Learned estimates of DFT results for possibly hypothetical materials.

[ML-r2SCAN+rVV10] CoAl (110)/HfN (001) (rock salt type) (remark: this method failed a lab check): W_sep = 3.1 J/m^2
[ML-r2SCAN+rVV10] W (110)/Sr-ended SrMoO₃ (001) (cubic perovskite type) (remark: this method failed a lab check): W_sep = 1.5 J/m^2
[ML-r2SCAN+rVV10] Pb (111)/Y₂O₃ (110) (bixbyite type) (remark: this method failed a lab check): W_sep = 0.7 J/m^2
[ML-r2SCAN+rVV10] Zn (0001)/HfO₂ (100) (polar orthorhombic hafnia structure) (remark: this method failed a lab check): W_sep = 0.5 J/m^2
[ML-r2SCAN+rVV10] AgMg (110)/Si₃N₄ (101̄0) (β-silicon nitride structure) (remark: this method failed a lab check): W_sep = 2.0 J/m^2
[ML-r2SCAN+rVV10] CuPd (110)/TiSi-ended Ti₅Si₃ (101̄1) (Mn5Si3 type) (remark: this method failed a lab check): W_sep = 3.8 J/m^2
[ML-r2SCAN+rVV10] Ir (001)/Ga-ended Ti₂GaC (0001) (211 MAX type) (remark: this method failed a lab check): W_sep = 5.1 J/m^2
[ML-r2SCAN+rVV10] Zn (0001)/LiYF₄ (112) (scheelite type) (remark: this method failed a lab check): W_sep = 0.3 J/m^2
[ML-r2SCAN+rVV10] Ni (001)/Ti₂N (111) (anti-rutile type) (remark: this method failed a lab check): W_sep = 3.9 J/m^2
[ML-r2SCAN+rVV10] Ir (001)/MoO₂ (1̄01) (tugarinovite type) (remark: this method failed a lab check): W_sep = 2.3 J/m^2
[ML-r2SCAN+rVV10] Ru (0001)/Ti₂N (110) (anti-rutile type) (remark: this method failed a lab check): W_sep = 4.1 J/m^2
[ML-r2SCAN+rVV10] Ag (001)/Li₂O (110) (antifluorite type) (remark: this method failed a lab check): W_sep = 0.8 J/m^2
[ML-r2SCAN+rVV10] Li (110)/LiTaO₃ (101̄0) (lithium niobate type) (remark: this method failed a lab check): W_sep = 1.4 J/m^2
[ML-r2SCAN+rVV10] Mo (110)/HfSiO₄ (100) (zircon type) (remark: this method failed a lab check): W_sep = 1.4 J/m^2
[ML-r2SCAN+rVV10] Ta (110)/Ti-ended Ti₃SiC₂ (0001) (312 MAX type) (remark: this method failed a lab check): W_sep = 4.8 J/m^2
[ML-r2SCAN+rVV10] Ru(0001) on LaInO3(001) (orthorhombic perovskite structure) (remark: this method failed a lab check): W_sep = 2.1 J/m^2
[ML-r2SCAN+rVV10] Mo(110) on Al-ended Ti2AlC(0001) (211 MAX structure) (remark: this method failed a lab check): W_sep = 4.3 J/m^2
[ML-r2SCAN+rVV10] AgMg (110)/Pt₂Si (100) (ThH2 type) (remark: this method failed a lab check): W_sep = 2.7 J/m^2
[ML-r2SCAN+rVV10] Ir(001) on S-ended Ti2SC(0001) (211 MAX structure) (remark: this method failed a lab check): W_sep = 2.8 J/m^2
[ML-r2SCAN+rVV10] Fe (110)/LaInO₃ (100) (orthorhombic perovskite type) (remark: this method failed a lab check): W_sep = 2.3 J/m^2
[ML-r2SCAN+rVV10] Ag (111)/CuAlO₂ (011̄2) (delafossite type) (remark: this method failed a lab check): W_sep = 0.9 J/m^2
[ML-r2SCAN+rVV10] Sb(0001) on OsO2(110) (rutile structure) (remark: this method failed a lab check): W_sep = 1.3 J/m^2
[ML-r2SCAN+rVV10] Ag (001)/Nb₂O₅ (100) (B-type pentoxide type) (remark: this method failed a lab check): W_sep = 0.7 J/m^2
[ML-r2SCAN+rVV10] Cd (0001)/HfGeO₄ (001) (scheelite type) (remark: this method failed a lab check): W_sep = 0.4 J/m^2
[ML-r2SCAN+rVV10] Sn(100) on KCl(110) (rock salt structure) (remark: this method failed a lab check): W_sep = 0.3 J/m^2
[ML-r2SCAN+rVV10] TiN(001) on ZrC(001) (rock salt structure) (remark: this method failed a lab check): W_sep = 1.4 J/m^2
[ML-r2SCAN+rVV10] Bi (0001)/YF₃ (111) (β-YF3 type) (remark: this method failed a lab check): W_sep = 0.3 J/m^2
[ML-r2SCAN+rVV10] Y (0001)/ReB₂ (112̄0) (rhenium diboride type) (remark: this method failed a lab check): W_sep = 4.3 J/m^2
[ML-r2SCAN+rVV10] RuAl (110)/Ru-ended RuSi (111) (caesium chloride type) (remark: this method failed a lab check): W_sep = 3.8 J/m^2
[ML-r2SCAN+rVV10] Cu₃Au (111)/SrHfO₃ (001) (orthorhombic perovskite type) (remark: this method failed a lab check): W_sep = 1.1 J/m^2
[ML-r2SCAN+rVV10] Ba (110)/Ta₂Si (101) (CuAl2 type) (remark: this method failed a lab check): W_sep = 2.0 J/m^2
[ML-r2SCAN+rVV10] Pt₃Sn (111)/IrSi (011) (MnP type) (remark: this method failed a lab check): W_sep = 3.1 J/m^2